Approximate values: calculated results with some random noise added.

Within the approximate hybrid DFT (HSE06) approximation, the pairing energy (neutral pair from neutral constituents, energy cost of separating the pair) for F on O's site next to N on O's site in monoclinic HfO2 (P21/c) takes the value about 4.33 eV.
The pairing energy (neutral pair from neutral constituents, energy cost of separating the pair) obtained with approximate hybrid DFT (HSE06) for a Cl-on-O substitution complexed with a Zr-on-Ga substitution (ClO–ZrGa) in β-Ga2O3 is -0.89 eV.
For Mg on B's site next to interstitial H in h-BN (P63/mmc), the approximate hybrid DFT (HSE06) pairing energy (neutral pair from neutral constituents, energy cost of separating the pair) is about 4.70 eV.
This section concerns a Sn-on-Ga substitution complexed with a Sn-on-Ga substitution (SnGa–SnGa) in GaAs, whose pairing energy (neutral pair from neutral constituents, energy cost of separating the pair) in approximate hybrid DFT (HSE06) is 0.14 eV.
Approximate hybrid DFT (HSE06) pairing energy (neutral pair from neutral constituents, energy cost of separating the pair) for a Ga-on-Si substitution complexed with a N-on-O substitution (GaSi–NO) in low quartz (SiO2): 1.52 eV.
For the pairing energy (neutral pair from neutral constituents, energy cost of separating the pair) of N on O's site next to interstitial F in InGaZnO4 (P2/m, an ordered alloy) (remark: N_O–F_i(0) can rearrange into a lower defect; the host may rearrange around N_O–F_i(0); N_O–F_i can rearrange into a lower defect; F_i can rearrange into a lower defect), approximate hybrid DFT (HSE06) yields 1.12 eV.
At the approximate hybrid DFT (HSE06) level, the pairing energy (neutral pair from neutral constituents, energy cost of separating the pair) for Ge on Si's site next to interstitial Na in diamond cubic Si (Fd-3m) is about 0.11 eV.
The short answer is that the approximate hybrid DFT (HSE06) pairing energy (neutral pair from neutral constituents, energy cost of separating the pair) for a Cl-on-Te substitution complexed with a P-on-Te substitution (ClTe–PTe) in CdTe is about 1.37 eV.
Note that the approximate hybrid DFT (HSE06) pairing energy (neutral pair from neutral constituents, energy cost of separating the pair) for a F-on-O substitution complexed with a Sr-on-Hf substitution (FO–SrHf) in monoclinic ordered Hf0.5Zr0.5O2 (Pc, No. 7, modeled as an ordered alloy) is about 4.5 eV.
The entry for a Ga-on-Si substitution complexed with a Ga-on-Si substitution (GaSi–GaSi) in alpha-quartz SiO2 (P3221, No. 154) records the approximate hybrid DFT (HSE06) pairing energy (neutral pair from neutral constituents, energy cost of separating the pair) as 0.9 eV.
What does approximate hybrid DFT (HSE06) give for the pairing energy (neutral pair from neutral constituents, energy cost of separating the pair) of interstitial O complexed with interstitial O (O_i–O_i) in beta-Ga2O3 (C2/m, No. 12)? -0.2 eV.
This section concerns a W-on-In substitution complexed with a Zn-on-Ga antisite defect (WIn–ZnGa) in monoclinic InGaZnO4 (P2/m, No. 10, modeled as an ordered alloy), whose pairing energy (neutral pair from neutral constituents, energy cost of separating the pair) in approximate hybrid DFT (HSE06) is about 2.6 eV.
Property: pairing energy (neutral pair from neutral constituents, energy cost of separating the pair); system: a Ga-on-As antisite defect complexed with a Mg-on-Ga substitution (GaAs–MgGa) in GaAs; approximate hybrid DFT (HSE06) value: 1.0 eV.
Turning to a F-on-C substitution complexed with a Si-site vacancy (FC–VSi) in 4H-SiC (remark: v_Si can rearrange into a lower defect), the approximate hybrid DFT (HSE06) pairing energy (neutral pair from neutral constituents, energy cost of separating the pair) amounts to about 5.9 eV.
The approximate hybrid DFT (HSE06) number for the pairing energy (neutral pair from neutral constituents, energy cost of separating the pair) of N on Si's site next to Sb on Si's site in diamond cubic Si (Fd-3m) is 1.66 eV.
For the pairing energy (neutral pair from neutral constituents, energy cost of separating the pair) for C on O's site next to C on O's site in β-Ga2O3 (C2/m), the approximate hybrid DFT (HSE06) value is 2.4 eV.
Next is a substitutional C atom complexed with a substitutional Sn atom (CGe–SnGe) in Ge, where approximate hybrid DFT (HSE06) puts the pairing energy (neutral pair from neutral constituents, energy cost of separating the pair) at 0.2 eV.
